Note: every value here is a machine-learned estimate of the named method's result; none was calculated or measured. Some random noise has been added.

Entry for a complex of B at an interstitial site and Cu at a site normally held by Zn at nearest-neighbour separation in ZnO: ML-predicted HSE06 binding energy (cost of moving the two defects far apart, all species neutral) = about 3.3 eV.
For RuAl(110) deposited over 5.4 atoms/nm² of F on rock salt-type TiC(001) (remark: this method has passed no lab check, and failed one on pairs that react), the ML-predicted r2SCAN+rVV10 relaxed separation energy per unit area is about 0.8 J/m2.
At the ML-predicted HSE06 level, the binding energy (drop in energy from two distant neutral defects to one neutral pair) for the nearest-neighbour pair of an extra Ru atom between lattice sites and substitutional Sn in diamond is about 1.0 eV.
With exchange and correlation described by ML-predicted HSE06, the binding energy for the nearest-neighbour configuration of C on the Si sublattice and one Zr atom in an interstitial position in silicon (remark: all defects neutral) is about 0.2 eV.
With ML-predicted r2SCAN, the interface segregation energy for one Ga atom in place of a host Si atom at the YGe (CrB type)/Si(111) interface (remark: an idealized interface) is -1.1 eV.
